ML-r2SCAN gives amorphous W67Zn33 (remark: a learned potential made the glass) a gravimetric density of 15.61 g cm⁻³. ML-r2SCAN+rVV10 predicts that a-Sb6S43Se51 (remark: a learned potential made the glass) has a gravimetric density of 3.45 g cm⁻³. ML-r2SCAN+rVV10 gives amorphous 81ZnO–19HfO2 (mol%) (remark: a learned potential made the glass) a gravimetric density of 6.55 g cm⁻³. ML-r2SCAN+rVV10 predicts that a-Ge20Se71Te9 (remark: a learned potential made the glass) has a gravimetric density of 4.33 g cm⁻³. ML-r2SCAN+rVV10 gives amorphous Ni81K19 oxide (remark: a learned potential made the glass) a gravimetric density of 4.86 g cm⁻³. ML-r2SCAN+rVV10 predicts that a-Si0.62Ge0.38O0.959N0.694 (remark: a learned potential made the glass) has a gravimetric density of 3.33 g cm⁻³. ML-r2SCAN+rVV10 gives amorphous 85.1HfO2–13.2Al2O3–1.7Y2O3 (mol%) (remark: a learned potential made the glass) a gravimetric density of 8.28 g cm⁻³. ML-r2SCAN+rVV10 predicts that amorphous 85.4ZrO2–4.3Nb2O5–3.8Al2O3–6.5SiO2 (mol%) (remark: a learned potential made the glass) has a gravimetric density of 5.16 g cm⁻³. ML-r2SCAN+rVV10 predicts that a-Ge40Sb23S23Se14 (remark: a learned potential made the glass) has a gravimetric density of 4.72 g cm⁻³. ML-r2SCAN+rVV10 gives amorphous Zr51Ta49 oxide (remark: a learned potential made the glass) a gravimetric density of 6.78 g cm⁻³. ML-r2SCAN+rVV10 predicts that amorphous 67TeO2–29.9SiO2–3.1Al2O3 (mol%) (remark: a learned potential made the glass) has a gravimetric density of 4.62 g cm⁻³. ML-r2SCAN+rVV10 predicts that amorphous Ge23Sb22S30Se25 (remark: a learned potential made the glass) has a gravimetric density of 4.30 g cm⁻³. ML-r2SCAN+rVV10 gives amorphous 30.4B2O3–29.6Y2O3–40SiO2 (mol%) (remark: a learned potential made the glass) a gravimetric density of 3.54 g cm⁻³. ML-r2SCAN+rVV10 predicts that a-Si0.66Al0.34O0.547N0.855 (remark: a learned potential made the glass) has a gravimetric density of 2.95 g cm⁻³. ML-r2SCAN predicts that amorphous Nb37Si30Mo33 (remark: a learned potential made the glass) has a gravimetric density of 7.73 g cm⁻³. ML-r2SCAN+rVV10 predicts that amorphous 46ZrO2–33TiO2–21PbO (mol%) (remark: a learned potential made the glass) has a gravimetric density of 5.70 g cm⁻³.